Estimated by a model fitted to DFT

* wurtzite GaN [P6₃mc], Ba-P pair (BaGa–PN): estimated DFT-HSE06 association energy for neutral pair from neutral constituents (> 0 is attractive) 0.2 eV
* alpha-quartz O₂Si, C interstitial neighboring the vanadium interstitial: estimated DFT-HSE06 association energy for neutral pair from neutral constituents (> 0 is attractive) 3.94 eV
* rutile SnO2 [P42/mnm], Sr on Sn's site next to a vacancy of O: surrogate DFT-HSE06 (remark: shallow levels aren't counted) trap level Et − Ev (2+/+) 0.27 eV
* rutile (O₂Ti), Ca-O pair (Ca_Ti–Oᵢ): ML-predicted DFT-HSE06 association energy for EF at midgap (> 0 is attractive) 0.32 eV